These calculated values have been blurred a little, so none is exact

crystal  symmetry  case  method  result
Al2O3  C2/m  Zr(Al) diffusing via V(Al) with charge -2, θ-phase  approximate r2SCAN  migration barrier (along [0 1 0]) 2.33 eV
monoclinic HfO2  P21/c  nitrogen on the oxygen site paired with yttrium replacing a hafnium atom  approximate HSE06  binding energy (positive if they attract) (N_O(-1) + Y_Hf(-1) → N_O–Y_Hf(-2)) -0.49 eV
Hf0.5Zr0.5O2 in hafnia's polar orthorhombic form, with Hf and Zr in alternate (001) planes  -  C on O's site next to F on O's site  approximate HSE06  E(+3/+1) − E_VBM 2.99 eV